These calculated values have been blurred a little, so none is exact

Within approximate HSE06, the Nb_Hf-H_i complex in monoclinic hafnium dioxide (P2_1/c) is found to have a transition level below conduction band (-1/-2) of 0.59 eV.
Si on Zr's site next to Ti on Zr's site in monoclinic ZrO2 (P21/c) was studied in approximate HSE06, where its transition level below conduction band (0/-1) equals 1.54 eV.
As on B's site next to As on B's site in cubic BAs (F-43m) was studied in approximate HSE06, where its transition level below conduction band (+2/+1) equals 1.1 eV.
The Ca_Al-Hf_Al complex in AlN (aluminum nitride) was studied in approximate HSE06, where its transition level below conduction band (+2/+1) equals 5.32 eV.
Within approximate HSE06, the Ga_Si-v_C complex in 4H-silicon carbide (P6_3mc) is found to have a transition level below conduction band (+1/0) of 1.38 eV.